Surrogate-model predictions

* tetragonal Co2B(110) deposited on cubic Mo3Si(100): estimated r2SCAN+rVV10 W_sep 5.1 J m-2
* P63/mmc MnAs(10-10) on Fm-3m SrS(100): estimated r2SCAN+rVV10 (remark: this method failed a lab check: work of separation) W_sep 0.44 J m-2
* MAX-phase Zr2InN(0001) deposited on α-Ga(001): estimated r2SCAN+rVV10 W_sep 3.59 J m-2
* hexagonal YB2(11-20) deposited on cubic KMgF3(100): estimated r2SCAN+rVV10 (remark: this method failed a lab check: work of separation) W_sep 1.31 J m-2
* I4/mcm Ta5Si3(110) on Fm-3m Cs2TeCl6(100): estimated r2SCAN+rVV10 (remark: this method failed a lab check: work of separation) W_sep 0.7 J m-2
* rhombohedral KNdTe2(10-14) deposited on rhombohedral GaBO3(10-11): estimated r2SCAN+rVV10 W_sep 1.1 J m-2
* hexagonal close-packed Os(0001) deposited on cubic RuAl(110): estimated r2SCAN+rVV10 W_sep 5.52 J m-2
* hexagonal BeO(10-10) deposited on orthorhombic Sr2Sn(101): estimated r2SCAN+rVV10 W_sep 1.02 J m-2
* cubic ScS(100) deposited on α-B6O(01-12): estimated r2SCAN+rVV10 (remark: this method failed a lab check: work of separation) W_sep 2.34 J m-2
* cubic LaS(100) deposited on tetragonal BaTiO3(110): estimated r2SCAN+rVV10 (remark: this method failed a lab check: work of separation) W_sep 1.57 J m-2
* TiSi2(010) (Cmcm) deposited on tetragonal CaMoO4(001): estimated r2SCAN+rVV10 (remark: this method failed a lab check: work of separation) W_sep 1.84 J m-2
* cubic LaZn(110) deposited on orthorhombic ScSi(010): estimated r2SCAN+rVV10 W_sep 1.73 J m-2
* cubic SrTiO3(110) deposited on β-ZrMo2O8(001): estimated r2SCAN+rVV10 W_sep 1.28 J m-2
* cubic Laves phase NdMg2(111) deposited on hexagonal FeSn(0001): estimated r2SCAN+rVV10 W_sep 2.65 J m-2
* face-centered cubic Pt(100) deposited on cubic ScPd3(100): estimated r2SCAN+rVV10 W_sep 5.47 J m-2
* Pm-3n Nb3Au(100) on Fm-3m PbTe(100): estimated r2SCAN+rVV10 (remark: this method failed a lab check: work of separation) W_sep 1.94 J m-2